# A fitted model's guesses for materials that may not exist (not calculations)

ML-r2SCAN shifted to the HSE06 gap run on Ca₂LaSc₄B₃O₁₄ in R32, rhombohedral finished: 589 nm absorption coefficient due to k-conserving transitions = 0.0 per μm
ML-r2SCAN+rVV10 shifted to the HSE06 gap run on celecoxib form III (C₁₇H₁₄F₃N₃O₂S) finished: 589 nm absorption coefficient due to k-conserving transitions = 0.0 per μm
ML-r2SCAN+rVV10 shifted to the HSE06 gap run on Ba3Sr2CaTe6 in C2/m finished: 589 nm absorption coefficient due to k-conserving transitions = 0.0 per μm
ML-r2SCAN+rVV10 shifted to the HSE06 gap run on ZrAs₂Te₄ in Fdd2, orthorhombic finished: 589 nm absorption coefficient due to k-conserving transitions = 58.4 per μm